# Values estimated by a neural network for known or invented materials (not calculations)

[an ML model of a dielectric-dependent hybrid + spin-orbit coupling] β-Al0.75In0.5Ga0.75O3/β-Ga2O3 heterostructure, strained to β-Al0.5Ga1.5O3 (−201) (remark: this method failed a lab check): electron barrier from the first layer into the second = -0.14 eV
[ML-r2SCAN] HfZr2TiPt4 (Pm): formation energy = -1.14 eV per atom
[ML-r2SCAN+rVV10] Zn4Cu2Si3O12(010) surface (Cmcm): surface energy = 1.02 J/m²
[ML-r2SCAN+rVV10] Cs2Cd6O7 (P42nm), (100) surface: ionization energy = 4.40 eV
[ML-HSE06 + spin-orbit coupling] ZnO/Ga0.875Al0.125N heterostructure, strained to In0.0625Al0.9375N (0001) (remark: this method failed a lab check): electron barrier from the first layer into the second = 0.56 eV
[ML-r2SCAN] SnMo2PbO6 (P-43m): electron effective mass = 1.50 electron masses
[ML-r2SCAN] BeZrN(100) surface (Cmmm): adsorption energy of F by r2SCAN = -2.66 eV
[ML-r2SCAN] NbIn12 (Im-3): shear modulus = 17.4 GPa
[ML-r2SCAN+rVV10] Ce(001) on a spinel-type ZnAl2O4(001) substrate (remark: this method failed a lab check): work of separation = 1.65 J/m²
[ML-r2SCAN+rVV10] Co3(C2O4)(SO3)2 (C2/m): formation energy = -1.27 eV per atom
[an ML model of the study of adsorption in HSE06+D4 (starting from r2SCAN's structures)] fcc magnesium metal(111) surface: adsorption energy of Cl by HSE06+D4 = -1.92 eV
[ML-HSE06] BaW2SeO9 (P21), V_Se (remark: further charges may be stable): transition level above valence band (+1/0) = 1.62 eV
[ML-r2SCAN] HfSb/a-ZrO2 gate stack (remark: a learned potential made the glass): unrelaxed work of separation = 1.90 J/m²
[ML-r2SCAN+rVV10] amorphous Al60Y16W15Fe9 oxide (remark: a learned potential made the glass): density = 4.54 g/cm³
[ML-r2SCAN+rVV10] amorphous Zr29Ti9Te62 (remark: a learned potential made the glass): formation energy = -0.64 eV/atom
[ML-HSE06 + spin-orbit coupling] Ga0.75In0.25N/Al0.9375In0.0625N heterostructure, strained to Al0.1875Ga0.8125N (10−10) (remark: this method failed a lab check): hole barrier from the first layer into the second = 0.89 eV
[ML-r2SCAN+rVV10] BaZnSnO4 (Fdd2): bulk modulus = 76 GPa
[ML-r2SCAN+rVV10] YScS3 (Fddd), S–Sc antisite pair, charge: 0: energy to exchange two nearby atoms = 6.55 eV
[ML-r2SCAN+rVV10 with HSE06 band edges] 1L-ZrS2/Cr(110) interface (remark: this method failed a lab check): electron barrier = 0.65 eV
[ML-HSE06 + spin-orbit coupling] Ge/Si0.28125Ge0.625Sn0.09375 on Ge(110) (remark: this method failed a lab check): electron barrier from the first layer into the second = -0.02 eV
[ML-r2SCAN+rVV10] Nb4Sn3Te6Se9 (Pm): bulk modulus = 30.1 GPa
[an ML model of a dielectric-dependent hybrid + spin-orbit coupling] SrSnO3/LaScO3 on SrTiO3(001) (remark: this method failed a lab check): hole barrier from the first layer into the second = -0.84 eV
[ML-r2SCAN+U] InCrWO6 (P312): electron effective mass = 1.52 electron masses
[ML-r2SCAN+rVV10 with HSE06 band edges] Cu2ZnGeTeSe3 (Cm), Se on Te's site, in the growth that favours it most (remark: further charges may be stable): formation energy with Fermi level in mid gap = -0.05 eV